Estimates, from a fitted model

# ML-estimated highest Γ-point phonon frequency [cm-1]; ML-estimated Young modulus [gigapascals]; ML-estimated bulk modulus [GPa]; ML-estimated Debye temperature [K]
AsBrO2F6 | 990, 20.1, 12, 193
Cd0.25Hg0.75Te | 150, 37.8, 42, 142
Na6PO5Cl | 950, 60, 48, 422
Na3Bi2 | 170, 23.8, 23, 158
Hg(HSO4)2 | 2400, 30.7, 29, 231
CsSrMgF5 | 540, 58, 42, 305
CaIF | 340, 36.2, 24, 207
MgSeO4 | 980, 111, 62, 482
Br6InRb3 | 200, 15.4, 13, 122
LiAgP2O6 | 1200, 62, 53, 376
Cu0.7Co2.3O4 | 670, 148, 180, 434
Sr2Cu(FO)2 | 530, 132, 90, 395
KMn2As2HO9 | 1400, 72, 54, 374
CaIr0.2Pt0.8O3 | 670, 164, 160, 377
GaN0.98O0.02 | 700, 281, 200, 626
NaTiGe2O6 | 900, 133, 90, 506
FeH0.588N0.02F1.372 | 1400, 63, 62, 356
SrBH8O7 | 3800, 50.1, 39, 435
Rb2LiInCl6 | 320, 28.6, 22, 208
Sn2.85Ti0.15PO4F3 | 1100, 31.5, 18, 222
SrSb2V2O11 | 960, 93, 63, 390
Eu0.1Yb0.9 | 130, 24.6, 16, 116
Li2IrCl6 | 400, 26.2, 20, 194
Sn2IrPdClF9 | 660, 42.2, 33, 221
Zn2CuB2O6 | 1300, 116, 110, 464
Yb(CrO2)3 | 710, 225, 180, 528
N2Sm (I4/mmm, #139) | 1200, 198, 140, 403
Sc2FeO4 | 670, 166, 170, 555
NaSi2As2 | 490, 55, 39, 286
Ca2MgTeO6 | 770, 202, 140, 578
Li2Ca(WO4)2 | 910, 96, 74, 365
Ta2BeO6 | 980, 273, 220, 523